Learned estimates of DFT results for real and hypothetical materials (not simulated directly):

formula	symmetry	case	method	remark	result
CaSiTeO6	P-31c	(0001) surface, from the bulk band edges	ML-HSE06	-	conduction band minimum below the vacuum level 0.46 eV
Sc5In3SnBi3	Cmce	-	ML-r2SCAN+rVV10	-	minimum plasma frequency 1.86 eV
Nb$_5$Se$_4$(100)/SrH$_2$(001) stack	-	-	ML-r2SCAN+rVV10 with HSE06 band edges	this method failed a lab check	p-SBH 2.34 eV
VHfO4	P21/c	-	ML-r2SCAN+U+rVV10 shifted to the HSE06 gap	-	long-wavelength refractive-index anisotropy 0.123
BaMg$_7$Ga$_{15}$Au$_{10}$	Cmcm, orthorhombic	-	ML-r2SCAN+rVV10	-	magnetic moment 0.000 μB/atom
Sc$_4$LaRh$_2$	R$\bar{3}$m, rhombohedral	-	ML-r2SCAN	-	luminous transmittance of a 10 nm thick film 33.2 %
In$_{0.4375}$Ga$_{0.5625}$As$_{0.625}$P$_{0.375}$/Zn$_{0.3125}$Cd$_{0.6875}$Se heterostructure grown on InP(001)	-	-	ML-HSE06+SOC	-	predicted bandgap of In$_{0.4375}$Ga$_{0.5625}$As$_{0.625}$P$_{0.375}$ 0.93 eV
Ti$_3$Ru$_2$Ga	P4/mmm, tetragonal	-	ML-r2SCAN	-	R at λ = 633 nm 57.6 %